{"compound": "CaSi2/GaN(10-10) Schottky junction", "method": "ML-r2SCAN with HSE06 band edges", "remark": "this method failed a lab check", "electron injection barrier [eV]": 0.73}
{"compound": "ErAu/Ga2AsP(001) Schottky junction", "method": "ML-r2SCAN with HSE06 band edges", "remark": "this method failed a lab check; 4f levels left out", "electron injection barrier [eV]": 0.67}